Machine-learning estimates, not calculations

Crystal, Functional, Remark, Result
fcc Au(111) deposited on orthorhombic TiGe₂(010), surrogate r²SCAN+rVV10, -, work of separation per unit area 2.37 J/m^2
Pm-3n Mo3Ga(111) on Im-3m Mo(111), surrogate r²SCAN+rVV10, -, work of separation per unit area 5.02 J/m^2
I4/mmm In(101) on Fdd2 Ba3P4(110), surrogate r²SCAN+rVV10, this method failed a lab check: work of separation, work of separation per unit area 0.76 J/m^2
cubic SrTiO₃(110) deposited on orthorhombic BaZnF₄(110), surrogate r²SCAN+rVV10, -, work of separation per unit area 1.21 J/m^2
tetragonal TiAl₃(001) deposited on orthorhombic NiSi(111), surrogate r²SCAN+rVV10, -, work of separation per unit area 3.67 J/m^2
Fm-3m HfC(100) on Pbca ZnAs(010), surrogate r²SCAN+rVV10, this method failed a lab check: work of separation, work of separation per unit area 1.23 J/m^2
tetragonal Nb₅Te₄(100) deposited on cuprite Cu₂O(110), surrogate r²SCAN+rVV10, this method failed a lab check: work of separation, work of separation per unit area 0.78 J/m^2
cubic HfC(100) deposited on bcc Li(100), surrogate r²SCAN+rVV10, -, work of separation per unit area 1.53 J/m^2
Fm-3m PaN(111) on Imma BaAg2(011), surrogate r²SCAN+rVV10, -, work of separation per unit area 1.7 J/m^2
cubic HoTl(100) deposited on γ′-Cu₃Al(100), surrogate r²SCAN+rVV10, -, work of separation per unit area 2.71 J/m^2
cubic VN(100) deposited on hexagonal ScB₂(101̄1), surrogate r²SCAN+rVV10, -, work of separation per unit area 2.46 J/m^2
CuAu(101) coating on zircon-type HfSiO₄(100), surrogate r²SCAN+rVV10, this method failed a lab check: a work of adhesion's change between two substrates, interface separation energy 0.73 J/m^2
perovskite KTaO₃(110) deposited on GaSe(0001) (P6₃/mmc), surrogate r²SCAN+rVV10, -, work of separation per unit area 0.27 J/m^2
Fd-3m YRh2(110) on F-43m InSb(110), surrogate r²SCAN+rVV10, this method failed a lab check: work of separation, work of separation per unit area 2.36 J/m^2
cubic MgPd(111) deposited on hexagonal VB₂(101̄1), surrogate r²SCAN+rVV10, -, work of separation per unit area 2.72 J/m^2
tetragonal SrS₂(112) deposited on half-Heusler NdPdBi(110), surrogate r²SCAN+rVV10, -, work of separation per unit area 1.33 J/m^2
Au(001) coating on monoclinic tungsten trioxide-type WO₃(1̄01), surrogate r²SCAN+rVV10, this method failed a lab check: a work of adhesion's change between two substrates, interface separation energy 0.48 J/m^2
cubic Co₂MnGa(111) deposited on tetragonal BaTe₂(101), surrogate r²SCAN+rVV10, this method failed a lab check: work of separation, work of separation per unit area 2.24 J/m^2
orthorhombic Ag₂GeO₃(001) deposited on perovskite KMgH₃(110), surrogate r²SCAN+rVV10, -, work of separation per unit area 1.76 J/m^2
Pt₃Sn(111) coating on BN(110) (zinc blende type), surrogate r²SCAN+rVV10, this method failed its lab check, interface separation energy 1.04 J/m^2
face-centered cubic Ag(100) deposited on cubic Ca₃SnO(110), surrogate r²SCAN+rVV10, this method failed a lab check: work of separation, work of separation per unit area 1.2 J/m^2
cubic SrTiO₃(100) deposited on cubic Cu₃NbSe₄(100), surrogate r²SCAN+rVV10, -, work of separation per unit area 0.99 J/m^2
Os(0001) coating on bismite-type Bi₂O₃(1̄01), surrogate r²SCAN+rVV10, this method failed a lab check: a work of adhesion's change between two substrates, interface separation energy 1.55 J/m^2
Cd(0001) coating on cubic perovskite-type SrMoO₃(110), surrogate r²SCAN+rVV10, "this method has passed no lab check, and failed one on pairs that react", interface separation energy 0.79 J/m^2